Throughout this document, values are a machine-learned model's estimates of what the named functional would produce, not calculations or measurements. Some random noise has been added.

Next is TiB(101) (FeB structure) covered first with a sheet density of 4.3e14 N atoms per cm² and then with Ta(110) (remark: this method has passed no lab check, and failed one on pairs that react), where ML-estimated r2SCAN+rVV10 puts the relaxed work of separation at about 4.0 J m-2.
The table lists the ML-estimated HSE06 binding energy of the complex (> 0 is attractive) for neutral pair from neutral constituents for Be on Ge's site next to Co on Si's site in zinc-blende SiGe (F-43m, an ordered alloy) as 0.3 eV.
The ML-estimated HSE06 functional places the Eb for neutral pair from neutral constituents (positive means attraction) for an Al_Si-Bi_Si pair in silicon-I at about 2.0 eV.
For the Fe(110)/MoB(112) (α-MoB structure) interface with C at 3/4 monolayer coverage (remark: this method has passed no lab check, and failed one on pairs that react), ML-estimated r2SCAN+rVV10 gives the film-substrate work of separation (including relaxation, with the impurity remaining on the surface where it is more stable) as about 2.7 J m-2.
The dopant segregation energy (best interface site relative to the semiconductor interior, negative if the interface is preferred) obtained with ML-estimated r2SCAN for one Be atom in place of a host Ge atom at the plane of contact between HfSi and Ge(110) (remark: an idealized interface) is about -1.0 eV.
